Within ML-r2SCAN with HSE06 band edges, CdS(0001) covered by MoP (remark: this method failed a lab check) is found to have an n-type Schottky barrier of 0.23 eV.
a film of Sr$_3$P$_2$O$_8$(0001) on CdF$_2$(110) was studied in ML-r2SCAN+rVV10 with HSE06 band edges, where its valence band discontinuity ΔE$_v$ (positive if higher in Sr$_3$P$_2$O$_8$) equals 2.13 eV.
Within ML-r²SCAN, Ti2MoSi (P4/mmm) is found to have a G of 73 GPa.
Within ML-HSE06, amorphous As35Ga13Sb9Se43 (remark: a learned potential made the glass) is found to have an estimated band gap excluding tail states of 1.90 eV.
Within ML-r2SCAN+U, F$_7$FeZr (Cmme, no. 67) is found to have a G of 50 GPa.
Pd2CdAl (Fm-3m) was studied in ML-r²SCAN, where its G equals 32.8 GPa.
Within ML-r²SCAN, AlGaN$_2$(0001) covered by HfAl$_3$ is found to have an areal energy density of the interface of 0.56 J/m^2.
glassy S-Ge-As (44 at.% Ge and 6 at.% As, balance S) was studied in ML-r2SCAN+rVV10 (remark: a learned potential made the glass), where its density equals 3.55 g cm⁻³.
Within ML-r²SCAN, Al$_7$B$_{14}$Co$_7$Pt$_3$Ti$_2$ (R3m, no. 160) is found to have an estimated VBM–CBM gap of 0.00 eV.
Within ML-r²SCAN, a NbTi gate electrode on a-HfO$_2$, with 4.5 O/nm² at the interface (remark: a learned potential made the glass) is found to have a rigid work of separation of 3.53 J/m^2.
amorphous Zn59Zr21In20 oxide was studied in ML-r2SCAN+rVV10 (remark: a learned potential made the glass), where its formation energy E$_f$ equals -2.14 eV per atom.
Within ML-r²SCAN, Ga$_3$Te$_5$ (P2$_1$, no. 4) is found to have a formation energy of -0.35 eV per atom.
glassy YSiON (28.7 at.% Y, 11.7 at.% Si, 45.9 at.% O and 13.7 at.% N) was studied in ML-HSE06 (remark: a learned potential made the glass), where its estimated energy gap including band tails equals 4.10 eV.
A (10$\bar{1}$0)-oriented surface of B$_3$Mo$_7$ (P6$_3$mc, no. 186) was studied in ML-r²SCAN, where its work function equals 4.36 eV.
As$_2$Ca$_{19}$Sb$_6$SeTe$_6$ (I$\bar{4}$2d, no. 122) (at T = 300 K) was studied in ML-r2SCAN+rVV10, where its lattice contribution to thermal conductivity in the isotopically pure limit equals 1.25 W/(m·K).
Within ML-r2SCAN+rVV10, glassy S-Ga-Si-Ge (25 at.% Ga, 18 at.% Si and 8 at.% Ge, balance S) (remark: a learned potential made the glass) is found to have a density of 3.10 g cm⁻³.